A fitted model's guesses for possibly hypothetical materials (not calculations).

Sr2ZrPt4As3 (P-4m2)
functional: ML-DFT-r2SCAN
remark: probably metallic, and in good metals electrons carry most of the heat
κ$_{ph}$,min: 0.539 W/(m·K)

rhombohedral Cs$_3$PuY$_3$Se$_8$ (R$\bar{3}$m)
functional: ML-r2SCAN+rVV10 shifted to the HSE06 gap
birefringence in the long-wavelength limit: 0.181